Estimates for ideal, clean interfaces

Calculations on the K(100)/CrB₄(101) interface with estimated r²SCAN+rVV10 yield a work of separation of 1.29 J/m².
With estimated r²SCAN+rVV10, we obtain for the VNi₃(001)/LaRu₂(100) interface a work of separation of 4.04 J/m².
With estimated r²SCAN+rVV10, we obtain for Pm-3m YMg(111) on Pm-3m TmMg(110) a work of separation of 1.89 J/m².
Calculations on the HfRu(111)/CdF₂(111) interface with estimated r²SCAN+rVV10 (remark: this method failed a lab check: work of separation) yield a work of separation of 1.81 J/m².